Machine-learning estimates, not calculations

crystal	method	remark	work of separation [J/m²]
P63/mmc Ti(10-11) on Pnma Ir2Si(100)	surrogate r2SCAN+rVV10	-	6.35
Y3Ge4(001) on Rb2Te(111)	surrogate r2SCAN+rVV10	this method failed a lab check: work of separation	0.62
ScS(100) on Nb3Pt(111)	surrogate r2SCAN+rVV10	-	2.32
Ag(001) on orthorhombic perovskite-type YAlO3(100)	surrogate r2SCAN+rVV10	this method failed a lab check: a work of adhesion's change between two substrates	0.93
NiAl(110) on Ta3N5(110) (pseudobrookite structure)	surrogate r2SCAN+rVV10	this method failed its lab check	1.34
PdHg(110) on Li(110)	surrogate r2SCAN+rVV10	-	2.15
TiIr3(110) on LaTaO4(100)	surrogate r2SCAN+rVV10	this method failed a lab check: work of separation	1.97
Rh(111) on SnO2(110)	surrogate r2SCAN+rVV10	this method failed a lab check: work of separation	1.77
monoclinic MoO2(10-1) on Hf(0001)	surrogate r2SCAN+rVV10	-	4.3
ZrRh3(110) on BaGeO3(001)	surrogate r2SCAN+rVV10	this method failed a lab check: work of separation	1.56
TmMg(100) on MnIr(112)	surrogate r2SCAN+rVV10	-	3.57
Fm-3m LaS(100) on F-43m ZnTe(100)	surrogate r2SCAN+rVV10	this method failed a lab check: work of separation	1.32
Ba(110) on BiOCl(001) (matlockite structure)	surrogate r2SCAN+rVV10	this method failed a lab check: a work of adhesion's change between two substrates	0.94
ScF3(100) on Ge(100)	surrogate r2SCAN+rVV10	-	0.95
Pt2Ge(10-11) on BaSe(100)	surrogate r2SCAN+rVV10	this method failed a lab check: work of separation	1.18
Ti3AlC(100) on TiB(001)	surrogate r2SCAN+rVV10	-	5.71
I41/amd ScVO4(110) on Cmc21 Si2N2O(010)	surrogate r2SCAN+rVV10	-	1.27
IrO2(100) on LaCuO3(01-12)	surrogate r2SCAN+rVV10	-	2.43
Na(110) on Zr-terminated aluminium diboride-type ZrB2(0001)	surrogate r2SCAN+rVV10	this method has passed no lab check, and failed one on pairs that react	1.3
TiRu(110) on Nb3Te4(10-10)	surrogate r2SCAN+rVV10	-	2.07
hexagonal NbN(10-12) on Mo(100)	surrogate r2SCAN+rVV10	-	4.29
Rh(111) on MgB-ended MgB2(10−14) (aluminium diboride structure)	surrogate r2SCAN+rVV10	this method has passed no lab check, and failed one on pairs that react	3.85
Nb(100) on Nb5N6(10-10)	surrogate r2SCAN+rVV10	-	4.01
LaMg(111) on FeNi3(111)	surrogate r2SCAN+rVV10	-	2.88